Neural-network predictions for materials that may not exist.

Y2MnPdPt in #166 | ML-r2SCAN | daylight through a 10 nm film 32.8 %